Estimated by a model fitted to DFT

Q: What does estimated HSE06 give for B on Ge's site next to Sb on Ge's site in alpha-quartz GeO2 (P3121)?
A: The pairing energy for neutral pair from neutral constituents (> 0 is attractive) is 4.06 eV.

Q: What does ML-estimated HSE06 give for B<sub>Ga</sub>–Ti<sub>Ga</sub> in GaP (remark: shallow levels aren't counted)?
A: The donor ionization energy (+1/0) is 1.3 eV.

Q: What does surrogate HSE06 give for Sr<sub>Hf</sub>–Ni<sub>i</sub> in monoclinic HfO<sub>2</sub> (remark: shallow levels aren't counted)?
A: The (-1/-2) level relative to the valence band maximum is 3.76 eV.

Task: estimate the ML-predicted HSE06 result for a pair made of iron in an interstitial position and vanadium in an interstitial position in 3C-SiC (F-43m) (remark: shallow levels aren't counted).
Answer: (+3/+2) level relative to the valence band maximum 0.66 eV

Task: estimate the ML-HSE06 result for K<sub>Si</sub>–N<sub>i</sub> in Si (remark: shallow levels aren't counted).
Answer: (+2/+1) level relative to the valence band maximum 0.1 eV

Q: What does estimated HSE06 give for Ga<sub>Ti</sub>–Zr<sub>Ti</sub> in anatase (TiO<sub>2</sub>)?
A: The pairing energy for Ga<sub>Ti</sub>′ + Zr<sub>Ti</sub><sup>×</sup> ⇌ (Ga<sub>Ti</sub>-Zr<sub>Ti</sub>)′ (> 0 is attractive) is -0.01 eV.

Q: What does ML-HSE06 give for Zr on Zn's site next to interstitial Li in ZnTe (F-43m) (remark: shallow levels aren't counted)?
A: The (+3/+1) level's depth below the conduction band minimum is 1.35 eV.

Task: estimate the surrogate HSE06 result for F<sub>O</sub>–Y<sub>Si</sub> in quartz (SiO<sub>2</sub>) (P3<sub>2</sub>21) (remark: shallow levels aren't counted).
Answer: (+1/0) level relative to the valence band maximum 1 eV

Task: estimate the estimated HSE06 result for Hf<sub>Ce</sub>–Ti<sub>Ce</sub> in ceria (CeO<sub>2</sub>) (Fm-3m).
Answer: pairing energy for neutral pair from neutral constituents (> 0 is attractive) 0.29 eV

Task: estimate the ML-estimated HSE06 result for As on O's site next to interstitial N in cubic Y2O3 (Ia-3).
Answer: pairing energy for As<sub>O</sub><sup>×</sup> + N<sub>i</sub>′ ⇌ (As<sub>O</sub>-N<sub>i</sub>)′ (> 0 is attractive) 1.07 eV

Q: What does surrogate HSE06 give for C<sub>Mg</sub>–Ti<sub>Mg</sub> in MgO?
A: The pairing energy for C<sub>Mg</sub><sup>••</sup> + Ti<sub>Mg</sub><sup>••</sup> ⇌ (C<sub>Mg</sub>-Ti<sub>Mg</sub>)<sup>••••</sup> (> 0 is attractive) is -0.56 eV.

Task: estimate the estimated HSE06 result for Se<sub>N</sub>–N<sub>i</sub> in AlN (remark: shallow levels aren't counted).
Answer: (+3/+2) level's depth below the conduction band minimum 5.3 eV